Values estimated by a neural network for known or invented materials

[ML-HSE06] Bi3ScO6 (R-3), Zr atom occupying a Sc lattice site (Zr_Sc) (remark: further charges may be stable): transition level ε(+1/0) measured from the VBM = 3.0 eV
[ML-r2SCAN with HSE06 band edges] NaGeB6 (Cmcm), missing B atom (v_B) (remark: further charges may be stable): transition level ε(+1/0) measured from the VBM = 1.2 eV
[ML-r2SCAN with HSE06 band edges] BiZn2SbO6 (R3), missing Bi atom (v_Bi) (remark: further charges may be stable): transition level ε(+1/0) measured from the VBM = 0.8 eV
[ML-HSE06] Zn2SnSe4 (P4122), Se vacancy (remark: further charges may be stable): transition level ε(+1/0) measured from the VBM = 0.9 eV
[ML-HSE06] Ca2PdO4 (Pbam), Cl atom occupying an O lattice site (Cl_O) (remark: further charges may be stable): transition level ε(+1/0) measured from the VBM = 1.4 eV
[ML-HSE06] Ir2S3 (Pbcn), Br atom occupying a S lattice site (Br_S) (remark: further charges may be stable): transition level ε(+1/0) measured from the VBM = 1.6 eV
[ML-r2SCAN with HSE06 band edges] Ca3BN3 (P4/mmm), C atom occupying a N lattice site (C_N) (remark: further charges may be stable): transition level ε(+1/0) measured from the VBM = 0.0 eV
[ML-r2SCAN with HSE06 band edges] SiP2O7 (P63/m), missing Si atom (v_Si) (remark: further charges may be stable): transition level ε(+1/0) measured from the VBM = 1.6 eV
[ML-r2SCAN+rVV10 with HSE06 band edges] Ba(AsF6)2 (P1), Ge atom occupying an As lattice site (Ge_As) (remark: further charges may be stable): transition level ε(+1/0) measured from the VBM = 1.0 eV
[ML-r2SCAN with HSE06 band edges] orthorhombic PrBO3, Mg atom occupying a Pr lattice site (Mg_Pr) (remark: further charges may be stable; 4f levels left out): transition level ε(+1/0) measured from the VBM = 0.8 eV
[ML-DD-RSH-CAM] MgGeAs2 (I-42d), Si atom occupying a Ge lattice site (Si_Ge) (remark: further charges may be stable): transition level ε(+1/0) measured from the VBM = 0.0 eV
[ML-HSE06] Ba2GaNbO6 (Fm-3m), Cl atom occupying an O lattice site (Cl_O) (remark: further charges may be stable): transition level ε(+1/0) measured from the VBM = 4.0 eV
[ML-r2SCAN with HSE06 band edges] LiNbO3 (R3c), Ho atom occupying a Li lattice site (Ho_Li) (remark: further charges may be stable; 4f levels left out): transition level ε(+1/0) measured from the VBM = 4.5 eV
[ML-r2SCAN with HSE06 band edges] YB3O6 (Ibam), B vacancy (remark: further charges may be stable): transition level ε(+1/0) measured from the VBM = 1.2 eV
[ML-r2SCAN+rVV10 with HSE06 band edges] Ge2P2Se6 (P21/c), Se on the Ge site (Se_Ge) (remark: further charges may be stable): transition level ε(+1/0) measured from the VBM = 0.3 eV
[ML-DD-RSH-CAM] Ca2(C2O4)Cl2·2H2O (C2/m), N on O's site (remark: further charges may be stable): transition level ε(+1/0) measured from the VBM = 4.2 eV